Surrogate-model predictions

formula & method & remark & result \\
\hline
Pa(101) covered by NbGe₂(10-10) & surrogate r2SCAN+rVV10 & - & work of separation per unit area 3.53 J/m² \\
ScAl₃N₄(010) [wurtzite (11-20)] covered by B₁₃C₂(01-12) & surrogate r2SCAN+rVV10 & this method failed a lab check: work of separation & work of separation per unit area 3.69 J/m² \\
YCrO₃(001) covered by CaF₂(110) & surrogate r2SCAN+rVV10 & - & work of separation per unit area 1.35 J/m² \\
SrHBr(001) covered by PbZrO₃(001) & surrogate r2SCAN+rVV10 & - & work of separation per unit area 0.55 J/m² \\
P63/mmc Cd(10-10) on P63/mmc Os(0001) & surrogate r2SCAN+rVV10 & - & work of separation per unit area 2.66 J/m² \\
CoAl(110) on MoO2(100) (tugarinovite structure) & surrogate r2SCAN+rVV10 & this method has passed no lab check, and failed one on pairs that react & interface separation energy 2.16 J/m² \\
TaNi₂(110) covered by TiRe(100) & surrogate r2SCAN+rVV10 & - & work of separation per unit area 5.35 J/m² \\
Pm-3m Ni3Si(111) on I4/mmm In(110) & surrogate r2SCAN+rVV10 & - & work of separation per unit area 2.26 J/m² \\
SrTe(100) covered by Ca(111) & surrogate r2SCAN+rVV10 & this method failed a lab check: work of separation & work of separation per unit area 0.6 J/m² \\
Pbcn Mo2C(010) on Fm-3m PtSn2(111) & surrogate r2SCAN+rVV10 & - & work of separation per unit area 2.42 J/m² \\
Ge(100) covered by HfC(100) & surrogate r2SCAN+rVV10 & this method failed a lab check: work of separation & work of separation per unit area 1.52 J/m² \\
Y₂BiO₂(101) covered by TaSi₂(10-11) & surrogate r2SCAN+rVV10 & - & work of separation per unit area 1.55 J/m² \\
Zr₉S₂(101) covered by Al(111) & surrogate r2SCAN+rVV10 & - & work of separation per unit area 3.1 J/m² \\
hexagonal CdS(0001)B covered by Ge₄As₂Te₇(0001) & surrogate r2SCAN+rVV10 & - & work of separation per unit area 0.4 J/m² \\
LaFeO₃(110) covered by TaTe₂(20-1) & surrogate r2SCAN+rVV10 & this method failed a lab check: work of separation & work of separation per unit area 0.55 J/m² \\
RbAlF₄(100) covered by Al₄C₃(0001) & surrogate r2SCAN+rVV10 & - & work of separation per unit area 0.49 J/m² \\
InBi(001) covered by PdGe(101) & surrogate r2SCAN+rVV10 & - & work of separation per unit area 1 J/m² \\
Pm-3n Nb3Sn(110) on Fd-3m LuRh2(100) & surrogate r2SCAN+rVV10 & - & work of separation per unit area 4.82 J/m² \\
Li₃N(10-10) covered by Ru(10-11) & surrogate r2SCAN+rVV10 & this method failed a lab check: work of separation & work of separation per unit area 1.97 J/m² \\
SiC₂N₄(111) covered by CaCd₂Sb₂(0001) & surrogate r2SCAN+rVV10 & - & work of separation per unit area 0.87 J/m² \\
Cmcm CrB(111) on Fm-3m ThN(111) & surrogate r2SCAN+rVV10 & - & work of separation per unit area 3.87 J/m² \\
K₃Bi(0001) covered by SiC(111)B (F-43m) & surrogate r2SCAN+rVV10 & - & work of separation per unit area 1.68 J/m² \\
Ir(100) covered by Sr(10-11) & surrogate r2SCAN+rVV10 & - & work of separation per unit area 3.21 J/m² \\
Fddd Sc2Se3(001) on Fm-3m SnTe(110) & surrogate r2SCAN+rVV10 & - & work of separation per unit area 0.49 J/m² \\